* ordered K0.25Na1.75O3 (space group R-3), temperature: 300 K: ML-r²SCAN frequency below which phonons contribute 50% of κL 52.3 cm^-1
* YMg(CN2)N (space group P21), temperature: 300 K: ML-r²SCAN frequency below which phonons contribute 50% of κL 68.5 cm^-1
* Sc2OCl3 (space group C2/m), at 300 K: ML-r2SCAN+rVV10 frequency below which phonons contribute 50% of κL 61.1 cm^-1
* YFe2ScO6 (space group R3), temperature: 300 K: ML-r2SCAN+U frequency below which phonons contribute 50% of κL 67.3 cm^-1
* NaAcMg2Ni14S34 (space group C2/c), temperature: 300 K: ML-r2SCAN+rVV10 frequency below which phonons contribute 50% of κL 48.6 cm^-1
* GdMn2O5 (space group P-6m2), at 300 K: ML-r2SCAN+U frequency below which phonons contribute 50% of κL 63.9 cm^-1
* Er2Ru2S7 (space group Fd-3m), temperature: 300 K: ML-r²SCAN frequency below which phonons contribute 50% of κL 40.4 cm^-1
* BiMg2ScO6 (space group R3), temperature: 300 K: ML-r²SCAN frequency below which phonons contribute 50% of κL 64.5 cm^-1
* Ge3MoSe2S6 (space group P3m1), temperature: 300 K: ML-r2SCAN+rVV10 frequency below which phonons contribute 50% of κL 73.0 cm^-1
* Ba7Si(BO3)6 (space group R-3), at 300 K: ML-r²SCAN frequency below which phonons contribute 50% of κL 38.1 cm^-1
* Sr2FeGe2O7 (space group P-421m), at 300 K: ML-r2SCAN+U frequency below which phonons contribute 50% of κL 46.3 cm^-1
* KBiO2 (space group P63), temperature: 300 K: ML-r²SCAN frequency below which phonons contribute 50% of κL 32.5 cm^-1